## V2CuZn (Pmma)
ML-r2SCAN results
energy of the lowest plasmon mode: 14.9 eV

## La4AlTe2C (P2/m)
ML-r2SCAN+rVV10 results
energy of the lowest plasmon mode: 12.0 eV

## Ba3YLa3Te8 (R-3m)
ML-r2SCAN+rVV10 results
energy of the lowest plasmon mode: 0.6 eV

## VLaMg (C2/m)
ML-r2SCAN results
energy of the lowest plasmon mode: 11.5 eV

## Zn3CoH8Pd2Pt6 (Cm)
ML-r2SCAN results
energy of the lowest plasmon mode: 20.2 eV

## Sc4Sb3As (Cmmm)
ML-r2SCAN results
energy of the lowest plasmon mode: 16.1 eV

## SrVFe4Ge2Pd2Ru (Pmm2)
ML-r2SCAN results
energy of the lowest plasmon mode: 15.1 eV

## BaCu3Si3NiIr (Imm2)
ML-r2SCAN results
energy of the lowest plasmon mode: 14.2 eV

## BaCo5Sn2 (Immm)
ML-r2SCAN results
energy of the lowest plasmon mode: 12.6 eV

## LaZn3Bi2Sb (R3m)
ML-r2SCAN results
energy of the lowest plasmon mode: 12.8 eV

## Y2V5Ag3Mo4Pd3 (P4/mmm)
ML-r2SCAN results
energy of the lowest plasmon mode: 10.5 eV

## Ti4Ga5BiIr2Pd (P21/m)
ML-r2SCAN results
energy of the lowest plasmon mode: 15.8 eV